Wherever a method is named below, the value is a machine-learned estimate of what it would give, not a calculation or measurement. Some random noise has been added.

For interstitial Ta at the boundary between Si(110) and a film of Re (remark: an idealized interface), we find the estimated r2SCAN segregation energy (minimum dopant energy over interface sites minus its energy within the semiconductor) to be about -3.48 eV.
When an interface holding F impurities at 1.2e15 cm⁻² between Rh(111) and MoN(10-11) (δ-MoN structure) (remark: this method has passed no lab check, and failed one on pairs that react) is treated with estimated r2SCAN+rVV10, the relaxed work of separation (cost per unit area of detaching the film, with the impurity on the more favourable face) is 1.1 J/m2.
We consider the Ta(110)/tetragonal zirconia-type HfO2(001) stack with Cl at 0.20 monolayer coverage between the layers (remark: this method failed a lab check: a work of adhesion's change between two substrates), for which the estimated r2SCAN+rVV10 separation energy per unit area (after relaxation, impurity kept on the side that minimizes the energy) is about 1.01 J/m2.
For reference, the estimated HSE06 binding energy (separated minus paired, all defects neutral) for AlAs containing the S_As substitutional defect and the Cu_i defect as nearest neighbours is 0.2 eV.
Applied to interstitial Hf trapped by a monovacancy with one Be substituted in its first shell in germanium (remark: all defects neutral), estimated HSE06 gives the incremental interstitial binding energy as 3.5 eV.
When a single Sr atom replacing Si in the first coordination shell of one Ru atom in place of a host Si atom in SiGe, ordered as zinc blende (the real alloy is random) (remark: all defects neutral) is treated with estimated HSE06, the binding energy is about 0.6 eV.
